Neural-network predictions for known or invented materials (not calculations).

At the ML-r2SCAN level, Ca6CdTeO10 (P21) shows a formation energy per atom of -2.61 eV per atom.
According to ML-r2SCAN, amorphous Si-Sr-Ta-O-N (cation ratio Si:Sr:Ta = 85:10:5, N/(N+O) = 0.21) (remark: a learned potential made the glass) has a per-atom formation energy of -2.49 eV per atom.
According to ML-r2SCAN, tetragonal La$_4$Mg$_3$Fe (P4/mmm) has a ħω_p of 2.83 eV.
At the ML-r2SCAN level, Zn3Ta on amorphous HfO2 (remark: a learned potential made the glass; this method failed a lab check) shows an effective workfunction Φ$_{eff}$ of 3.79 eV.
At the ML-r2SCAN level, a neutral O vacancy in CsTi3Tl2Co6O18 (C2/m) (O-rich) shows a defect formation enthalpy ΔH$_f$ of 1.79 eV.
According to ML-r2SCAN, an amorphous SiO$_2$/HfO$_2$ stack with an oxide layer whose cations are 50% germanium and 50% vanadium (remark: a learned potential made the glass; this method failed a lab check; the HfO2 is largely crystalline) has a threshold voltage shift ΔV$_{th}$ of -0.179 V.
At the ML-r2SCAN level, Zr2Ir2Au (P4/mbm) shows a bulk modulus of 190 GPa.
At the ML-r²SCAN+rVV10 level, amorphous Si-Ca-O-N (cation ratio Si:Ca = 76:24, N/(N+O) = 0.37) (remark: a learned potential made the glass) shows a density of 2.76 g/cm³.
At the ML model of a dielectric-dependent hybrid+SOC level, a BaSn$_{0.5}$Ti$_{0.5}$O$_3$/SrHfO$_3$ heterostructure grown on La$_{0.5}$Y$_{0.5}$AlO$_3$(001) (remark: this method failed a lab check) shows a conduction band offset (second layer relative to the first layer) of 1.16 eV.
At the ML-r²SCAN on a learned potential's paths level, Zn migration by the vacancy mechanism in Sr2ZnGe2 (C2/m) (path: the easiest) shows a migration barrier of 1.27 eV.
At the ML-r2SCAN level, the (12$\bar{3}$2) rhombohedral La$_2$BiB$_3$O$_9$ surface (R$\bar{3}$c) shows a surface energy σ of 0.68 J/m^2.
At the ML-r²SCAN+U level, colquiriite-type CaLiCrF$_6$ shows a conduction-band effective mass of 24.9 m0.
According to ML-r2SCAN, Ti3Pt4Te2Sn2 (I-42m) has an ε(0) of 22.6.
According to ML-r²SCAN+rVV10, triclinic Cr$_{14}$S$_{29}$ (P1) has an estimated bandgap of 0.00 eV.
According to ML-r2SCAN, rhombohedral YIn$_2$GaSb$_2$F$_{18}$ (R3) has a shear modulus of 11.8 GPa.
According to ML-r²SCAN+U, the (110) tetragonal Pt$_2$CrO$_5$ surface (I4/m) has a surface energy σ of 1.16 J/m^2.